ScGe deposited on InGaAs$_2$(001) by ML-r²SCAN with HSE06 band edges (remark: this method failed a lab check) → Φ$_{Bn}$ -0.28 eV
Fd-3m La2Zr2O7(110) on Pnma MgB4(101), fit 2 by ML-r²SCAN+rVV10 with HSE06 band edges → valence band lineup (film measured from the substrate) -4.22 eV
Pb$_3$Hf$_5$C(10-10) surface (P6$_3$/mcm) by ML-r2SCAN → work function φ 4.29 eV
As2S3 (P21/c), N on S's site by ML-HSE06 (remark: further charges may be stable) → trap level E$_t$ − E$_v$ (0/+1) 0.50 eV
SnHPO$_4$ (P2$_1$/c), N$_{\mathrm{O}}$ by ML-r²SCAN+rVV10 with HSE06 band edges (remark: further charges may be stable) → trap level E$_t$ − E$_v$ (0/+1) 0.66 eV
a-Hf$_{0.8}$Ta$_{0.2}$O$_{2.1}$ deposited on GaN by ML-r²SCAN with hybrid band edges (remark: a learned potential made the glass; this method failed a lab check) → conduction band offset (CBO, the insulator minus the semiconductor) 1.71 eV
In$_8$AlB(102) surface (Pc) by ML-r2SCAN → work function φ 4.01 eV
Cmc2$_1$ Rb$_2$Se$_3$(010) on Fd-3m Si(100), coincidence cell 3 by ML-r²SCAN+rVV10 (remark: this method failed a lab check) → work of separation W$_{sep}$ 1.00 J/m^2
Co$_{15}$Ni$_4$As$_3$Pt$_2$ (P3m1) by ML-r2SCAN → plasma frequency ω$_p$ 3.65 eV
Mo-doped Al at 650 K by ML-r2SCAN → free energy change per solute atom on segregation from the bulk to grain boundaries -0.34 eV
Ag$_3$Nb(001) surface (Imma) by ML-r2SCAN → work function φ 4.20 eV
amorphous GeSbTeSe (atomic ratio Ge:Sb:Te:Se = 22:39:34:5) by ML-r2SCAN (remark: a learned potential made the glass) → ε(0) 39.3
In$_4$IrRh$_2$ (R-3m) by ML-r2SCAN → ΔE$_f$ -0.35 eV/atom
LiNa$_2$F$_3$ (Immm) by ML-r2SCAN → m$_e$* 0.61 m0
Al$_3$Li$_4$Te$_6$I (R3) by ML-r2SCAN → ΔE$_f$ -0.93 eV/atom
Mn$_2$Cd$_3$Te$_5$ (I-4m2) by ML-r²SCAN and r²SCAN+rVV10 → static dielectric constant κ 9.6